Crystal, Method, Remark, Dielectric constant κ (static)
"amorphous SiO₂–La₂O₃–ZnO (65.4 mol% SiO₂, 23.5 mol% La₂O₃, 11.1 mol% ZnO)", ML-r2SCAN meta-GGA, a learned potential made the glass, 12.2